Properties predicted by machine learning for real and hypothetical materials.

Calculations on the Cu3Au(111)/baddeleyite-structured ZrO2(−111) interface with ML-r2SCAN+rVV10 with HSE06 band edges yield a barrier height ΦBn of 1.6 eV.
With ML-r2SCAN+rVV10, we obtain for monoclinic Bi3Cd2Ca2 (space group C2/m, #12) an E_f of -0.6 eV per atom.
Calculations on the tetragonal Ta3P7O25 (100) surface (space group P4/n, #85) with an ML model of the study of adsorption in HSE06+D4 (starting from r2SCAN's structures) yield an E_ads(H) from HSE06+D4 of -0.1 eV.
With ML-r2SCAN, we obtain for the orthorhombic Pt2YSi (010) surface (space group Cmcm, #63) a work function φ of 3.7 eV.
Calculations on amorphous La2O3-SiO2-HfO2-Nb2O5 (30.5 mol% HfO2, 21.9 mol% La2O3 and 10.6 mol% Nb2O5, balance SiO2) with ML-r2SCAN+rVV10 (remark: a learned potential made the glass) yield an E of 86 GPa.
With ML-r2SCAN+rVV10, we obtain for trigonal MgSb4Se7 (space group P-3m1, #164) (calculated at 300 K) a lattice contribution to thermal conductivity in the isotopically pure limit of 1.4 W/mK.
With ML-r2SCAN, we obtain for the Ca–Zr exchange defect in orthorhombic ZrCaN2 (space group Pmmn, #59) (charge: 0) a defect formation energy E_form of a closely spaced antisite pair of 1.3 eV.
With ML-r2SCAN, we obtain for orthorhombic Nb7Si8PO32 (space group Fmm2, #42) an estimated energy gap of 0.3 eV.
Calculations on MgZnWO4F2 (space group P21) with ML-r2SCAN yield an E_f of -2.6 eV per atom.
With ML-r2SCAN, we obtain for hexagonal Sn6Sc2Ba (space group P6/mmm, #191) an E_f of -0.4 eV per atom.
With ML-r2SCAN, we obtain for rhombohedral Zn3MgCa2 (space group R-3m, #166) an E_f of -0.2 eV per atom.
Calculations on the PbTiO3/CaZrO3 heterojunction, (001) orientation, at the in-plane lattice constant of SrHf0.25Sn0.75O3 with an ML model of a dielectric-dependent hybrid + spin-orbit coupling (remark: this method failed a lab check) yield a valence band offset (PbTiO3 relative to CaZrO3) of 1.5 eV.
Calculations on orthorhombic Hf4SiO2 (space group Cmcm, #63) with ML-r2SCAN+rVV10 yield a shear modulus of 91 GPa.
Calculations on W(110) on In2O3(110) (bixbyite structure) with ML-r2SCAN+rVV10 with HSE06 band edges yield a barrier height ΦBn of -0.6 eV.
Calculations on P63/mmc BN(0001) with a P-3m1 Er2O2Se(01-11) overlayer with ML-r2SCAN+rVV10 with HSE06 band edges (remark: 4f levels left out) yield a valence band offset (Er2O2Se relative to BN) of 1.7 eV.
With ML-r2SCAN+rVV10 with HSE06 band edges, we obtain for Pna21 CdP2(100) with a Fm-3m RbCl(110) overlayer a valence band offset (RbCl relative to CdP2) of -3.3 eV.
With ML-r2SCAN+rVV10, we obtain for I4/mcm Ta5Ge3(110) on Im-3m Cs(110) (remark: this method failed a lab check) an ideal work of separation of 1.0 J/m^2.
With an ML model of the study of adsorption in HSE06+D4 (starting from r2SCAN+rVV10's structures), we obtain for the hexagonal TaTi2Hf3N6 (0001) surface (space group P-6m2, #187) an E_ads(O) from HSE06+D4 of -2.6 eV.
Calculations on monoclinic SnCa2RaTe4 (space group Cm, #8) with ML-r2SCAN yield a shear modulus of 17 GPa.
With ML-r2SCAN with HSE06 band edges, we obtain for Ba on K's site in K2Tl2CdF6 (space group C2/m) (remark: further charges may be stable) a (+1/0) CTL above the VBM of 3.8 eV.
Calculations on Ge on Mg's site in K2MgGeTe4 (space group I-42m) (in the growth that favours it most) with ML-r2SCAN+rVV10 with HSE06 band edges (remark: further charges may be stable) yield a defect formation energy at mid-gap of 0.3 eV.
With ML-r2SCAN+rVV10, we obtain for tetragonal Hg2K3CsGe2S8 (space group I-42m, #121) a shear modulus of 13 GPa.
With ML-r2SCAN, we obtain for YIn2Sn3Rh2 (space group Cmcm) a shear modulus of 42 GPa.
Calculations on the Ni–Gd exchange defect in orthorhombic AlGdNiO4 (space group Imma, #74) (charge: 0) with ML-r2SCAN+U yield a defect formation energy E_form of a closely spaced antisite pair of 1.6 eV.
With ML-r2SCAN+rVV10 with HSE06 band edges, we obtain for a Fm-3m Pd(100) contact to P-43m Cu3TaTe4(100) (remark: this method failed a lab check) a barrier height ΦBn of 0.8 eV.
With ML-r2SCAN+rVV10 with HSE06 band edges, we obtain for arsenene monolayer supported on HfN(100) (remark: this method failed a lab check) a barrier height ΦBn of 0.4 eV.
With ML-r2SCAN+rVV10 with HSE06 band edges, we obtain for Pnnm Pd2B(101) on P63/mmc RbZrO2(0001) (remark: this method failed a lab check) a barrier height ΦBn of 1.5 eV.
Calculations on U3Hf3NbP8 (space group R-3m) with ML-r2SCAN yield an estimated energy gap of 0.0 eV.
Calculations on cubic La7TeI12 (space group F-43m, #216) with ML-HSE06 yield an estimated energy gap of 0.0 eV.
With ML-r2SCAN+rVV10, we obtain for P63/mmc Zr(0001)/P-3m1 SrMg2Bi2(0001) (remark: this method failed a lab check) an ideal work of separation of 1.8 J/m^2.
With ML-r2SCAN, we obtain for the tetragonal Fe3S (100) surface (space group P4/nmm, #129) a work function φ of 4.4 eV.
Calculations on the (10-10) surface of Ho2CoC (space group P63/mmc) with ML-RPBE yield a N adsorption energy (RPBE) of -1.5 eV.